Machine-learning estimates, not calculations

Task: estimate the surrogate r²SCAN+rVV10 result for ZrSi(210) (FeB type) covered by Pb(001) (remark: this method has passed no lab check, and failed one on pairs that react).
Answer: ideal work of separation (W_sep) 1.29 J/m^2

Task: estimate the surrogate r²SCAN+rVV10 result for Pm-3m TiTc(110) on Im-3m W(110).
Answer: separation work 6.81 J/m^2

Q: What does surrogate r²SCAN+rVV10 give for a CsCl-type TiTc(111)/trigonal CaMg2As2(0001) junction (remark: this method failed a lab check: work of separation)?
A: The separation work is 2.99 J/m^2.

Q: What does surrogate r²SCAN+rVV10 give for a tetragonal Ta2Ni(110)/CsCl-type VTc(110) junction?
A: The separation work is 5.31 J/m^2.

Q: What does surrogate r²SCAN+rVV10 give for an ilmenite-type CaSnO3(01-12)/rhombohedral NaN3(01-12) junction?
A: The separation work is 0.65 J/m^2.

Task: estimate the surrogate r²SCAN+rVV10 result for a hexagonal Zn(0001)/cubic Pd3Sn(111) junction.
Answer: separation work 2.08 J/m^2

Task: estimate the surrogate r²SCAN+rVV10 result for a D019 Ti3Al(0001)/orthorhombic Ge2ON2(100) junction (remark: this method failed a lab check: work of separation).
Answer: separation work 4.07 J/m^2

Q: What does surrogate r²SCAN+rVV10 give for a cubic Si(100)/rhombohedral double perovskite Ba2BiSbO6(01-12) junction?
A: The separation work is 1.45 J/m^2.

Q: What does surrogate r²SCAN+rVV10 give for an orthorhombic PtGe2(101)/orthorhombic Y4C5(010) junction?
A: The separation work is 2.48 J/m^2.

Q: What does surrogate r²SCAN+rVV10 give for a cubic AuZn(100)/tetragonal PtS(110) junction (remark: this method failed a lab check: work of separation)?
A: The separation work is 2.33 J/m^2.

Q: What does surrogate r²SCAN+rVV10 give for an orthorhombic Nb2C(100)/CrSi2-type TaGe2(10-11) junction?
A: The separation work is 4.03 J/m^2.

Task: estimate the surrogate r²SCAN+rVV10 result for Pa-3 MgSe2(110) on Fddd BaAu2P4(001).
Answer: separation work 1 J/m^2